Estimates, from a fitted model

For each compound: ML-estimated volume per atom [Å³ per atom]; ML-estimated H_V [GPa]
Sc5Ge3S = 19.3 5.8
KB6Cl6 = 20 1.6
K2Rb2IrO4 = 19.8 2.5
KCrSb2S7 (C2) = 24 1.5
Na4Sn2Te3O15 (#167) = 12.3 4.2
Nd3Cu4Bi4 (#71) = 23 2.4
GdFe4Ca3O12 = 11.0 10
BaCl2O4 = 17.7 1.4
Na3TaO8 = 12.4 2.2
Sr2NiAs2O8 = 14.2 4.2
Ba3F2In6O11 = 14.9 5.8
AlFePt = 14.1 4.7
La4GaSbS9 = 24 3.2
Na4H4SeP2O9 = 11.8 1.5
BaAg2O2 = 18.5 2.4
AgN3P2Hg3 = 16.6 3.0